Surrogate-model predictions for real and hypothetical materials:

| Compound | Space group | System | Theory | Mean electron mass [electron masses] |
|---|---|---|---|---|
| monoclinic BSe6Y3 | P21/m, monoclinic | - | ML-r2SCAN+rVV10 | 0.80 |
| Ir2Mo3O12 | Pbcn | - | ML-r2SCAN+U | 2.9 |
| Cs4NiPtAs4 | C2/m | - | ML-r²SCAN | 1.16 |
| monoclinic O2Y | C2/c, monoclinic | - | ML-r²SCAN | 1.44 |
| triclinic C8H8N8Sb2Zn | P-1, triclinic | - | ML-r2SCAN+rVV10 | 3.3 |
| orthorhombic Hf3O12Tb4 | Amm2, orthorhombic | - | ML-r²SCAN | 0.95 |
| orthorhombic BFe2O5Tl | Pbam, orthorhombic | - | ML-r2SCAN+U | 4.4 |
| monoclinic F12Mg3Mn2Pb | C2/c, monoclinic | - | ML-r²SCAN | 1.65 |
| rhombohedral Cl6Cs2RbSb | R3, rhombohedral | - | ML-r2SCAN+rVV10 | 1.89 |
| trigonal LiO6RuU | P-31c, trigonal | carriers: electrons | ML-HSE06 with spin-orbit coupling where it matters, over all directions | 4.3 |
| TlCoNbSe3 | P21/m | - | ML-r²SCAN | 1.14 |
| RbN3 | I4/mcm | - | ML-r²SCAN | 0.99 |
| hexagonal KNbO2 | P63/mmc, hexagonal | - | ML-r2SCAN, without spin-orbit coupling, over all directions | 1.48 |
| monoclinic BeLi2S4Si | Pc, monoclinic | - | ML-r2SCAN+rVV10 | 0.87 |
| tetragonal GaO6PtTa | P42nm, tetragonal | - | ML-r2SCAN+U | 0.71 |
| monoclinic BErO5Si | P21/c, monoclinic | - | ML-r²SCAN | 0.98 |